Neural-network predictions for materials that may not exist

Calculations on Sn5TaC4 (space group I4/mmm) with ML-r²SCAN+rVV10 yield a Drude plasma energy ħΩ_p of 5.1 eV.
Calculations on Sr2Ge3Ga4 (space group I4/mmm) with ML-r²SCAN+rVV10 yield a Drude plasma energy ħΩ_p of 4.5 eV.
Calculations on BaNiAs (space group Pnma) with ML-r²SCAN+rVV10 yield a Drude plasma energy ħΩ_p of 2.4 eV.
With ML-r²SCAN+rVV10, we obtain for Tl4BiSb2P (space group P2/m) a Drude plasma energy ħΩ_p of 4.5 eV.
Calculations on Ca6S2F (space group C2/m) with ML-r²SCAN yield a Drude plasma energy ħΩ_p of 2.4 eV.
Calculations on Ti4Ni6Bi5RuAu (space group R3m) with ML-r²SCAN yield a Drude plasma energy ħΩ_p of 1.9 eV.
Calculations on ZrCu2Zn2 (space group Cmcm) with ML-r²SCAN yield a Drude plasma energy ħΩ_p of 4.2 eV.
Calculations on Sc2MgGa9 (space group P4/mmm) with ML-r²SCAN yield a Drude plasma energy ħΩ_p of 6.3 eV.
Calculations on AgCu2GaS4 (space group Pmn21) with ML-r²SCAN yield a Drude plasma energy ħΩ_p of 2.7 eV.
Calculations on ScAg8Sb7WO25 (space group Cmmm) with ML-r²SCAN yield a Drude plasma energy ħΩ_p of 0.9 eV.
With ML-r²SCAN, we obtain for MnNiRuGa (space group F-43m) a Drude plasma energy ħΩ_p of 3.5 eV.
Calculations on La3AuIn2 (space group P-3m1) with ML-r²SCAN yield a Drude plasma energy ħΩ_p of 2.7 eV.
Calculations on Nb11Ga5Ge4B2 (space group I4/mcm) with ML-r²SCAN yield a Drude plasma energy ħΩ_p of 2.2 eV.
With ML-r²SCAN, we obtain for CrCoAs2 (space group Pmn21) a Drude plasma energy ħΩ_p of 3.1 eV.
With ML-r²SCAN, we obtain for LiSrGa4 (space group P6/mmm) a Drude plasma energy ħΩ_p of 4.8 eV.
Calculations on Mo15S19 (space group P63/m) with ML-r²SCAN yield a Drude plasma energy ħΩ_p of 0.9 eV.